Values estimated by a neural network for possibly hypothetical materials (not simulated directly).

When amorphous Al65Ta24La11 oxide is calculated with ML-r2SCAN (remark: a learned potential made the glass), the total dielectric constant (electronic + ionic) is 12.9. When glassy Hf$_{0.48}$Al$_{0.24}$La$_{0.23}$Ta$_{0.05}$O$_{x}$ is calculated with ML-r2SCAN (remark: a learned potential made the glass), the total dielectric constant (electronic + ionic) is 18.4. We ran ML-r2SCAN on glassy AlSrZrO$_{x}$ (Al:Sr:Zr = 78:19:3) (remark: a learned potential made the glass) and found that its total dielectric constant (electronic + ionic) is 9.5. When glassy Si-B-O-N (cation ratio Si:B = 79:21, N/(N+O) = 0.53) is calculated with ML-r2SCAN (remark: a learned potential made the glass), the total dielectric constant (electronic + ionic) is 5.81. We ran ML-r2SCAN on glassy Al$_{0.42}$Hf$_{0.42}$La$_{0.16}$O$_{x}$ (remark: a learned potential made the glass) and found that its total dielectric constant (electronic + ionic) is 15.9. When glassy Si-Al-O-N (cation ratio Si:Al = 91:9, N/(N+O) = 0.56) is calculated with ML-r2SCAN (remark: a learned potential made the glass), the total dielectric constant (electronic + ionic) is 6.86. We ran ML-r2SCAN on glassy Si-P-O-N (cation ratio Si:P = 90:10, N/(N+O) = 0.15) (remark: a learned potential made the glass) and found that its total dielectric constant (electronic + ionic) is 4.41. We ran ML-r2SCAN on glassy Si-Al-O-N (cation ratio Si:Al = 81:19, N/(N+O) = 0.43) (remark: a learned potential made the glass) and found that its total dielectric constant (electronic + ionic) is 6.60. We ran ML-r2SCAN on amorphous Ge33Ga28In26W13 oxide (remark: a learned potential made the glass) and found that its total dielectric constant (electronic + ionic) is 10.8. We ran ML-r2SCAN on glassy Hf-Si-La-O-N (cation ratio Hf:Si:La = 60:29:11, N/(N+O) = 0.12) (remark: a learned potential made the glass) and found that its total dielectric constant (electronic + ionic) is 15.5. We ran ML-r2SCAN on amorphous Ge51Al33Si11Ga5 oxide (remark: a learned potential made the glass) and found that its total dielectric constant (electronic + ionic) is 6.95. We ran ML-r2SCAN on glassy AlGeSiBO$_{x}$ (Al:Ge:Si:B = 78:13:5:4) (remark: a learned potential made the glass) and found that its total dielectric constant (electronic + ionic) is 8.3.